## intermetallic Mg2Ni3Ga (R-3m)
ML-PBEsol+SOC results
bulk resistivity at room temperature: 12.4 micro-ohm cm